Estimates, from a fitted model

Columns: ML-estimated band gap [eV]; ML-estimated enthalpy of formation [eV/atom]; ML-estimated average volume per atom [Å³]; ML-estimated bulk modulus [GPa]; ML-estimated melting temperature [K]
Ba3 Co1 S9 Sb2 is 1.4, -1.22, 26.1, 35.5, 1182
Bi3 Cl1 Eu4 S8 is 1.1, -1.54, 25.8, 48.4, 1465
Se2 Tl1 Y1 is 1.5, -1.53, 28.5, 42.0, 1538
Se₀.₉₈S₀.₀₂ is 1.9, 0.03, 27.7, 14.3, 463
InSn₀.₉₈Si₀.₀₂AsSe is 0.43, -0.35, 27.5, 36.3, 961
Ta₂CuP₀.₉As₀.₁S₁₀ is 1.6, -0.62, 23.3, 25.9, 990
Pd₀.₈₉₂₄Pt₀.₀₇₇₆S₂ is 0.69, -0.28, 18.87, 43.6, 1041
As1 Rh1 V1 is 0.18, -0.54, 14.33, 172, 1543